Estimates for ideal, clean interfaces

compound; method; remark; work of separation [J m⁻²]
P-3m1 PtTe2(0001) on P-31m SrSb2O6(11-20); ML-predicted r²SCAN+rVV10; this method failed a lab check: work of separation; 0.4